Rough figures, taken from calculations and perturbed at random

approximate r2SCAN run on HfO2 (hafnium(IV) oxide) in P2_1/c, Ar_i migration, monoclinic, charge state 0 finished: migration barrier (within the (1 0 0) plane) = 2.78 eV